Surrogate-model predictions

θ-Al2O3 (space group C2/m), Ni_i–Cu_Al center | estimated HSE06 (remark: shallow levels aren't counted) | donor level (+/0) above Ev 2.16 eV